# Predictions of a model fitted to DFT for real and hypothetical materials

ML-r2SCAN with HSE06 band edges run on YB12 in contact with AlP (110) (remark: this method failed a lab check) finished: electron Schottky barrier = 0.50 eV
ML-r2SCAN with HSE06 band edges run on NiAs2 in contact with Ge (111) (remark: this method failed a lab check) finished: electron Schottky barrier = 0.64 eV
ML-r2SCAN with HSE06 band edges run on VNi2 in contact with CdS (000-1) (remark: this method failed a lab check) finished: electron Schottky barrier = 0.47 eV
ML-r2SCAN with HSE06 band edges run on Pt2Ga3 in contact with Si (110), with Al segregated at the interface (remark: this method failed a lab check) finished: electron Schottky barrier = 0.66 eV